Estimates for ideal, clean interfaces

W₂B(101) (I4/mcm)/Si(100) (Fd3̄m) junction; ML-r2SCAN+rVV10 (remark: this method failed a lab check: work of separation); work of separation: 3.94 J/m²
P3121 AlPO4(10-10) on Fm-3m ZrO2(110); ML-r2SCAN+rVV10; work of separation: 1.28 J/m²
Pt(111) (Fm3̄m)/Sr₂Ge(001) (Pnma) junction; ML-r2SCAN+rVV10 (remark: this method failed a lab check: work of separation); work of separation: 2.86 J/m²
KZnF₃(100) (Pm3̄m)/Bi₂O₂S(011) (Pnnm) junction; ML-r2SCAN+rVV10; work of separation: 0.75 J/m²